Machine-learning estimates, not calculations

formula; case; theory; remark; result
wurtzite ZnO; single B atom replacing Zn and Ti at a site normally held by Zn side by side; surrogate HSE06; -; binding energy evaluated at the conduction band's bottom -0.32 eV
hafnon, HfSiO4; one P atom in place of a host Si atom in the first coordination shell of Ga substituting for Hf; ML-predicted HSE06; -; binding energy (positive if they attract) (Fermi level at the valence band's top) -0.09 eV
wurtzite BeO; Ga replacing a Be atom paired with an extra, interstitial Fe atom; surrogate HSE06; -; Fermi-level-dependent binding energy at the valence band's top -2.12 eV
α-Al2O3; Fe_Al-Ge_Al pair; surrogate HSE06; -; complex binding energy for total charge -3 -0.33 eV
baddeleyite-type HfO2; Y_Hf-N_i pair; surrogate HSE06; shallow levels aren't counted; 0/-1 ionization level above the VBM 2.82 eV
monoclinic Ga2O3; Cd on Ga's site next to interstitial Li; ML-predicted HSE06; shallow levels aren't counted; ε(+1/0) above the valence band maximum 0.54 eV
α-quartz SiO2; interstitial Fe next to interstitial H; ML-predicted HSE06; shallow levels aren't counted; energy of the +2/+1 transition above the valence band top 2.32 eV
tetragonal GeO2; first-neighbour pair formed by substitutional La on the Ge site and Si occupying one Ge site; surrogate HSE06; -; equilibrium binding energy at the conduction band's bottom 0.19 eV